ML-r²SCAN predicts that GaFeBi$_{2}$O$_{6}$ [Pm, no. 6] has a r2SCAN-calculated ε$_{inf}$ of 5.84.
ML-HSE06 predicts that Ga$_{3}$ZnPSeO$_{6}$ [P$\bar{4}$2m, no. 111] has an electronic contribution to the dielectric constant of 3.65.
ML-r²SCANh gives La$_{2}$O$_{2}$Te [Cmcm, no. 63] an electronic contribution to the dielectric constant of 5.74.
ML-r²SCAN predicts that AgAsSe$_{2}$ [I$\bar{4}$2d, no. 122] has a r2SCAN-calculated ε$_{inf}$ of 11.6.
ML-HSE06 predicts that TbPoF [P2$_{1}$3, no. 198] has an electronic contribution to the dielectric constant of 7.26.
ML-r²SCAN predicts that TiAl$_{2}$O$_{5}$ [P1, no. 1] has an electronic contribution to the dielectric constant of 3.98.
ML-HSE06 gives Ca$_{17}$HgSb$_{6}$B$_{6}$O$_{18}$ [P31m, no. 157] an electronic contribution to the dielectric constant of 5.14.
ML-HSE06 predicts that Ag$_{2}$Ta$_{2}$Rb$_{4}$SeS$_{7}$ [C2/c, no. 15] has an electronic contribution to the dielectric constant of 3.73.
ML-HSE06 gives BaSr2V2O8 [R-3m] an electronic contribution to the dielectric constant of 3.51.
ML-r²SCAN gives Tm$_{2}$RaBa$_{6}$O$_{20}$ [P2, no. 3] an electronic contribution to the dielectric constant of 3.45.
ML-r²SCAN predicts that WMoZn$_{2}$Ca$_{4}$O$_{12}$ [R3, no. 146] has a r2SCAN-calculated ε$_{inf}$ of 4.72.
ML-r²SCAN predicts that Rb2KSbSe4 [I-42m] has an electronic contribution to the dielectric constant of 4.23.
ML-HSE06 predicts that BiFe$_{2}$Na$_{6}$O$_{7}$ [Pnma, no. 62] has an electronic contribution to the dielectric constant of 3.48.
ML-r²SCAN predicts that ZrLiKCl$_{6}$ [Pnma, no. 62] has a r2SCAN-calculated ε$_{inf}$ of 2.86.
ML-r²SCAN and HSE06 gives Hg$_{2}$In$_{5}$Zn$_{3}$Al$_{5}$O$_{20}$ [C222, no. 21] an electronic contribution to the dielectric constant of 3.78.
ML-HSE06 predicts that Ca$_{2}$AsO$_{4}$Cl [Ama2, no. 40] has an electronic contribution to the dielectric constant of 2.92.
ML-r²SCAN predicts that CH$_{8}$N$_{3}$O$_{4}$PS [C2/c, no. 15] has a r2SCAN-calculated ε$_{inf}$ of 2.67.
ML-r²SCAN gives NbAgO$_{3}$ [R3c, no. 161] an electronic contribution to the dielectric constant of 6.17.
ML-r²SCAN predicts that K$_{2}$Mg(Tl$_{2}$P$_{2}$O$_{7}$)$_{2}$·2H$_{2}$O [P$\bar{1}$, no. 2] has an electronic contribution to the dielectric constant of 3.07.
ML-r²SCAN gives HfBeAg$_{2}$S$_{4}$ [Pc, no. 7] an electronic contribution to the dielectric constant of 6.51.
ML-HSE06 gives K5CuAs2 [P63/mmc] an electronic contribution to the dielectric constant of 5.25.
ML-HSE06 predicts that FeLa$_{2}$CaO$_{6}$ [P$\bar{1}$, no. 2] has an electronic contribution to the dielectric constant of 4.72.
ML-r²SCAN predicts that Mg$_{3}$Ba$_{4}$C$_{7}$O$_{21}$ [P2$_{1}$/c, no. 14] has an electronic contribution to the dielectric constant of 2.76.
ML-r²SCAN gives GaSiAsSe [P-6m2] a r2SCAN-calculated ε$_{inf}$ of 8.2.